Machine-learning estimates, not calculations

Within ML-predicted r²SCAN+rVV10, a CoAl(110) coating on Sn-terminated SrSnO₃(010) (remark: this method failed a lab check: a work of adhesion's change between two substrates) is found to have a work of separation W_sep of 2.13 J/m². Within ML-predicted r²SCAN+rVV10, K(111) (Im-3m) grown on Y₂BiO₂(001) (I4/mmm) is found to have a work of separation W_sep of 1.29 J/m². Within ML-predicted r²SCAN+rVV10, Ti₂GaN(0001) (P6₃/mmc) grown on Mo₂N(100) (I4₁/amd) is found to have a work of separation W_sep of 4.73 J/m². Within ML-predicted r²SCAN+rVV10, a Ti(0001) coating on C-terminated W₂C(110) (remark: this method has passed no lab check, and failed one on pairs that react) is found to have a work of separation W_sep of 5.37 J/m².